Calculated results with some random noise added

Crystal	Space group	Case	Method	Remark	Result
α-Al2O3	R-3c	Hf_Al-La_Al pair	approximate HSE06	-	fixed-charge binding energy (q = +1) 0.4 eV
monoclinic ZrO2	-	F on O's site next to a vacancy of Zr	approximate HSE06	F_O–v_Zr can rearrange into a lower defect; v_Zr can rearrange into a lower defect	binding energy for F_O(+1) + v_Zr(-4) → F_O–v_Zr(-3) 1.81 eV
Hf0.5Zr0.5O2 in hafnia's polar orthorhombic form, with Hf and Zr in alternate (001) planes	-	Ga in place of one Hf atom paired with substitutional Y on the Hf sublattice	approximate HSE06	the host may rearrange around Ga_Hf–Y_Hf(+1); the host may rearrange around Ga_Hf(+1)	pair binding energy at total charge +1 1.07 eV
wurtzite GaN	P63mc	complex of Sn at a Ga site and an extra, interstitial H atom	approximate HSE06	-	binding energy in the neutral charge state 1.5 eV
3C-SiC	F-43m	C_Si-H_i pair	approximate HSE06	-	binding energy when E_F lies at mid-gap 1.78 eV
polar orthorhombic HfO2	-	N-on-O substitution directly beside a single Y atom replacing Hf	approximate HSE06	-	energy gain upon N_O(+3) + Y_Hf(-1) → N_O–Y_Hf(+2) 0.37 eV
InGaZnO4	P2/m	vacancy left by a missing Zn atom directly beside Si on the Ga sublattice, an ordered alloy	approximate HSE06	the host may rearrange around v_Zn(0)	charge-neutral pair binding energy 2 eV
2H-MoS2	P63/mmc	first-neighbour pair formed by the Re_Mo substitutional defect and a vacancy on the S sublattice	approximate HSE06	the donor level of Re_Mo is probably too deep	neutral-state association energy 1.02 eV
rutile SnO2	P42/mnm	substitutional Ta on the Sn sublattice paired with substitutional Zn on the Sn sublattice	approximate HSE06	-	association energy for Ta_Sn(+1) + Zn_Sn(0) → Ta_Sn–Zn_Sn(+1) 0.5 eV
α-quartz SiO2	-	tin at a silicon site next to a K_i interstitial	approximate HSE06	the host may rearrange around Sn_Si–K_i(-1); the host may rearrange around K_i(-1)	binding energy when E_F lies at the conduction band's bottom 3.16 eV
bixbyite In2O3	-	nearest-neighbour pair of one Zr atom in place of a host In atom and H at an interstitial site	approximate HSE06	-	binding energy with the Fermi level at mid-gap -0.64 eV
diamond (C)	-	S_C substitutional defect next to N on the C sublattice	approximate HSE06	-	charge-neutral pair binding energy 3.16 eV